Estimates, from a fitted model

# ML-estimated formation enthalpy [eV/atom]; ML-estimated Young's modulus [GPa]; ML-estimated bulk modulus [GPa]; ML-estimated modulus of rigidity [gigapascals]; ML-estimated thermal conductivity [W/mK]
Ag2 Ba1 Ge1 Te4: -0.60 33.3 30 12.7 0.52
Gd3Al19Au5: -0.50 133 100 54 25.2
Br1 K1 Sb3: -0.55 21.6 18 8.4 0.93
Mg2 Na1: 0.00 28.8 22 12.4 62
TiCdS3: -1.14 69 71 25.9 1.16
Si$_{1.94}$Ge$_{0.06}$W: -0.31 431 220 194 49.2
K2NaLaF6: -3.58 49.6 38 19.7 1.56
SrIr0.9Rh0.1O3: -1.89 137 170 50 2.26